{"compound": "CoMn2Pt4W", "space_group": "Pm", "system": "Pt–W antisite pair, charge: 0", "method": "ML-r²SCAN", "total energy change on exchanging the positions of two nearby atoms [eV]": 0.31}
{"compound": "GaS", "space_group": "R-3m", "system": "Ga and S on each other's sites, charge: 0", "method": "ML-r²SCAN+rVV10", "total energy change on exchanging the positions of two nearby atoms [eV]": 4.65}
{"compound": "C3Ca3Se", "space_group": "Cmmm", "system": "Ca–C antisite pair, charge: 0", "method": "ML-r²SCAN", "total energy change on exchanging the positions of two nearby atoms [eV]": 6.23}
{"compound": "CrGd2O6", "space_group": "C2/c", "system": "Gd–Cr antisite pair, charge: 0", "method": "ML-r²SCAN", "total energy change on exchanging the positions of two nearby atoms [eV]": 4.17}
{"compound": "FeGa", "space_group": "P213", "system": "Fe–Ga antisite pair, charge: 0", "method": "ML-r²SCAN", "total energy change on exchanging the positions of two nearby atoms [eV]": 0.91}
{"compound": "Tl2MgGaF7", "space_group": "Imma", "system": "Ga and Mg on each other's sites, charge: 0", "method": "ML-r²SCAN", "total energy change on exchanging the positions of two nearby atoms [eV]": 0.46}
{"compound": "Na7Pt14S23Sb2Te", "space_group": "R3", "system": "Pt–Na antisite pair, charge: 0", "method": "ML-r²SCAN+rVV10", "total energy change on exchanging the positions of two nearby atoms [eV]": 1.71}
{"compound": "MoO32Si7Sr16", "space_group": "P1", "system": "Sr–Si antisite pair, charge: 0", "method": "ML-r²SCAN", "total energy change on exchanging the positions of two nearby atoms [eV]": 4.92}